A fitted model's guesses for real and hypothetical materials.

We ran an ML model of the study of adsorption in HSE06+D4 (starting from r²SCAN's structures) on the (11-20) surface of LiMnTe2 in P3m1 and found that its adsorption energy of H by HSE06+D4 is 0.16 eV.
When the (104) facet of ScHfZr₁₄ in Amm2 is calculated with ML-DFT (r2SCAN), the adsorption energy of H by r2SCAN is -1.29 eV.
When the (211) facet of Nb₃WMo in I4mm is calculated with ML-RPBE, the adsorption energy of CO by RPBE is -2.22 eV.
When the (031) facet of Fe₅Co in P-1 is calculated with ML-DFT (r2SCAN), the adsorption energy of S by r2SCAN is -2.62 eV.
We ran an ML model of the study of adsorption in HSE06 (starting from r²SCAN's structures) on the (212) facet of Fe₃In₃Si₂ in P-1 and found that its adsorption energy of S by HSE06 is -1.28 eV.
When the (0001) facet of LiSc₂Zr₄Nb₄N₁₁ in P6₃mc is calculated with ML-DFT (r2SCAN), the adsorption energy of O by r2SCAN is -0.24 eV.
We ran an ML model of the study of adsorption in HSE06+D4 (starting from r²SCAN's structures) on the (010) surface of AlO in Pmmn and found that its adsorption energy of O by HSE06+D4 is -0.53 eV.
When the (10-110) facet of Y₃Ni₇Al₂ in R-3m is calculated with ML-DFT (r2SCAN), the adsorption energy of NH3 by r2SCAN is -1.11 eV.
When the (010) facet of TiGe₂Re in Immm is calculated with an ML model of the study of adsorption in HSE06 (starting from r²SCAN's structures), the adsorption energy of H by HSE06 is -0.59 eV.
When the (0001) facet of NiAg₅ in P-62m is calculated with an ML model of the study of adsorption in HSE06+D4 (starting from r²SCAN's structures), the adsorption energy of CO by HSE06+D4 is -1.50 eV.
We ran ML-RPBE on the (101) surface of CaY4V3W9 in Cmmm and found that its adsorption energy of OH by RPBE is -2.08 eV.
We ran ML-RPBE on the (0001) surface of RePt2 in P-3m1 and found that its adsorption energy of N by RPBE is 1.18 eV.
When the (221) facet of ordered Cd₀.₅Hg₀.₅S₂ in P4/mmm is calculated with ML-RPBE, the adsorption energy of H by RPBE is 0.17 eV.
When the (105) surface of Mn2Pd2Al in I4/mmm is calculated with ML-RPBE, the adsorption energy of H by RPBE is -0.30 eV.
We ran ML-RPBE on the (112) surface of AlZn3 in I4/mmm and found that its adsorption energy of OH by RPBE is -0.45 eV.
We ran ML-RPBE on the (001) surface of Co4Ag10Pd6Pt in I-42m and found that its adsorption energy of O by RPBE is 1.90 eV.
When the (10-10) facet of ThIn₄SnBi₄ in P3m1 is calculated with ML-RPBE, the adsorption energy of H by RPBE is 0.12 eV.
We ran an ML model of the study of adsorption in HSE06 (starting from r²SCAN's structures) on the (121) facet of GdSiO₃ in Pnma and found that its adsorption energy of O by HSE06 is -0.80 eV.
We ran ML-RPBE on the (100) surface of BaMg2Zr2NbInO11 in P21 and found that its adsorption energy of S by RPBE is 0.39 eV.
We ran an ML model of the study of adsorption in HSE06+D4 (starting from r²SCAN's structures) on the (114) facet of C3S in I4/m and found that its adsorption energy of CH3 by HSE06+D4 is 0.92 eV.
When the (111) facet of Tm₂Bi₂C₃ in C2/m is calculated with an ML model of the study of adsorption in HSE06 (starting from r²SCAN+rVV10's structures), the adsorption energy of H by HSE06 is -0.41 eV.
When the (010) surface of Cs2LiAgSe2 in Ibam is calculated with ML-RPBE, the adsorption energy of CO by RPBE is -0.03 eV.
When the (201) facet of Sr₂Si₅N₈ in Cc is calculated with an ML model of the study of adsorption in HSE06+D4 (starting from r²SCAN+rVV10's structures), the adsorption energy of CO by HSE06+D4 is -1.53 eV.
When the (001) surface of Mo2Pd3 in I4/mmm is calculated with ML-RPBE, the adsorption energy of H by RPBE is -0.10 eV.
We ran an ML model of the study of adsorption in HSE06 (starting from r²SCAN's structures) on the (100) facet of cerium(IV) germanate in I4₁/amd and found that its adsorption energy of CO by HSE06 is -0.14 eV.
When the (110) facet of Ti₂NbPb₂ in C2/c is calculated with an ML model of the study of adsorption in HSE06+D4 (starting from r²SCAN's structures), the adsorption energy of OH by HSE06+D4 is -1.88 eV.
We ran ML-RPBE on the (100) facet of NaHf₆ScN₈ in Pm-3m and found that its adsorption energy of CO by RPBE is -0.99 eV.
We ran ML-RPBE on the (1-10) facet of NiSi₃P₂ in P1 and found that its adsorption energy of H by RPBE is -0.53 eV.
We ran ML-RPBE on the (010) facet of LuGaCo₄B₂ in Cm and found that its adsorption energy of H by RPBE is -0.74 eV.
We ran an ML model of the study of adsorption in HSE06 (starting from r²SCAN's structures) on the (111) facet of Tb₂NiSi₃ in Fmmm and found that its adsorption energy of CH3 by HSE06 is 0.26 eV.
When the (201) facet of ordered Sn₀.₅Ge₀.₅P₂ in Pbam is calculated with an ML model of the study of adsorption in HSE06+D4 (starting from r²SCAN's structures), the adsorption energy of S by HSE06+D4 is 0.23 eV.
We ran ML-DFT (r2SCAN) on the (231) facet of V₄NiRh₄ in Ibam and found that its adsorption energy of NH3 by r2SCAN is -1.24 eV.